Formula  Space group  Case  Functional  Remark  Result
P4/mmm BaNb7O9(001) on P63mc AlN(11-20)  -  -  ML-r2SCAN+rVV10  this method failed a lab check  work of separation 1.79 J/m²
HfSi2 on ZnO(000-1)  -  -  ML-r2SCAN meta-GGA  -  specific interfacial energy -3.13 J/m²
amorphous Sb$_{42}$P$_{19}$Te$_{39}$  -  -  ML-r2SCAN+rVV10  a learned potential made the glass  mass density ρ$_{m}$ 5.57 g/cm3
monoclinic Ir$_{2}$CaCe$_{3}$O$_{9}$  C2/c, monoclinic  -  ML-r2SCAN meta-GGA  without LO-TO splitting  maximum zone-center phonon frequency (no LO-TO splitting) 637 cm-1
orthorhombic ScMg$_{7}$Bi$_{16}$O$_{48}$  Fmmm, orthorhombic  (111) slab  ML-r2SCAN meta-GGA  -  r²SCAN adsorption energy of H$_{2}$O -1.18 eV
LaCu$_{2}$/BP(001) interface  -  -  ML-r2SCAN with HSE06 band edges  this method failed a lab check  n-type Schottky barrier height 0.90 eV
tetragonal AlAu$_{2}$La$_{2}$  P4/mbm, tetragonal  point defect Vac$_{Al}^{0}$, μ_Al at the Al-rich limit  ML-r2SCAN meta-GGA  -  defect formation energy 1.26 eV
triclinic Ba$_{4}$CrGeV$_{2}$O$_{12}$  P$\bar{1}$, triclinic  -  ML-r2SCAN+U  without LO-TO splitting  maximum zone-center phonon frequency (no LO-TO splitting) 790 cm-1
P63/mmc NbSe2(0001) on Ia-3 Dy2O3(110)  -  -  ML-r2SCAN+rVV10  this method failed a lab check  work of separation 0.52 J/m²
amorphous 53.3SiO$_{2}$–35.6MgO–11.1Al$_{2}$O$_{3}$ (mol%)  -  -  ML-r2SCAN meta-GGA  a learned potential made the glass  ΔE$_{f}$ -2.96 eV atom⁻¹
amorphous 88.9TeO$_{2}$–11.1Sc$_{2}$O$_{3}$ (mol%)  -  -  ML-r2SCAN with HSE06's shift  a learned potential made the glass; this method failed a lab check  estimated Tauc gap 3.66 eV
a-ZrO$_{2}$–IrOs interface, interfacial oxygen 2 nm⁻²  -  -  ML-r2SCAN meta-GGA  a learned potential made the glass  unrelaxed W$_{sep}$ 2.30 J/m²
LaAlO$_{3}$(0001) [R$\bar{3}$c] grown on Na$_{2}$S(111) [Fm$\bar{3}$m]  -  -  ML-r2SCAN+rVV10  this method failed a lab check  work of separation 0.64 J/m²
cubic HgLi$_{2}$Cl$_{4}$  Fd$\bar{3}$m, cubic  -  ML-r2SCAN+rVV10  -  estimated electronic band gap 2.79 eV
orthorhombic Ca$_{3}$H$_{5}$I  Cmcm, orthorhombic  -  ML-HSE06 hybrid DFT  -  estimated electronic band gap 3.04 eV
monoclinic Ru$_{4}$ZnO$_{10}$  C2/m, monoclinic  point defect Vac$_{O}^{0}$, μ_O at the O-rich limit  ML-r2SCAN meta-GGA  -  defect formation energy 2.76 eV
triclinic Li$_{4}$Ge$_{5}$O$_{12}$  P$\bar{1}$, triclinic  -  ML-r2SCAN+rVV10  -  bulk modulus K 101 GPa
rhombohedral Ca$_{2}$AgNaBr$_{6}$  R3, rhombohedral  -  ML-r2SCAN+rVV10  -  effective mass of a hole (m*$_{h}$) 5.9 m₀
Ta$_{2}$AlC/InAs(110) interface  -  -  ML-r2SCAN with HSE06 band edges  this method failed a lab check  n-type Schottky barrier height -0.65 eV
hexagonal CrSc$_{2}$N  P6$_{3}$/mmc, hexagonal  -  ML-r2SCAN meta-GGA  -  plasma frequency ω$_{p}$ 2.31 eV
amorphous Si83Ta17 oxide  -  -  an ML model of a learned potential  -  ρ$_{mass}$ 3.02 g/cm3
orthorhombic Zn$_{2}$Cu$_{2}$Be  Immm, orthorhombic  -  ML-r2SCAN meta-GGA  -  plasma frequency ω$_{p}$ 7.73 eV
Cu2ZnSrTe4  I-42m  -  ML-r2SCAN+rVV10  -  ΔE$_{f}$ -0.56 eV atom⁻¹
monoclinic PdSe$_{2}$  C2/m, monoclinic  (110) slab  ML-BEEF-vdW, on RPBE's structures  -  adsorption energy ΔE$_{ads}$ of CO calculated with the BEEF-vdW functional -0.36 eV
amorphous 72.8WO$_{3}$–13.3SiO$_{2}$–11.3GeO$_{2}$–2.6La$_{2}$O$_{3}$ (mol%)  -  -  ML-r2SCAN+rVV10  a learned potential made the glass  Young's modulus (Y) 39.0 GPa
monoclinic ZnGaAlS$_{6}$P  Cc, monoclinic  (041) slab  ML-r2SCAN meta-GGA  -  E$_{surf}$ 0.24 J/m²
Ru3B  R-3c  (10-10) surface  ML-r2SCAN meta-GGA  -  work function 4.71 eV
trigonal AuZn$_{3}$  P$\bar{3}$m1, trigonal  -  ML-r2SCAN meta-GGA  -  estimated electronic band gap 0.00 eV
ErS/6H-SiC(0001) interface  -  -  ML-r2SCAN with HSE06 band edges  this method failed a lab check; 4f levels left out  n-type Schottky barrier height 1.18 eV
hexagonal BeKP  P6$_{3}$/mmc, hexagonal  point defect Sc$_{Be}$, at the chemical potential limit most favorable to the defect  ML-r2SCAN with HSE06 band edges  further charges may be stable  energy of defect formation with the Fermi level at the gap centre 1.73 eV
monoclinic Al$_{2}$Cd$_{2}$O$_{5}$  Cc, monoclinic  -  ML-r2SCAN meta-GGA  -  low-frequency dielectric constant 10.0
orthorhombic In$_{4}$Te$_{3}$SeO$_{2}$  Cmc2$_{1}$, orthorhombic  -  ML-r2SCAN meta-GGA  -  effective mass of a hole (m*$_{h}$) 0.81 m₀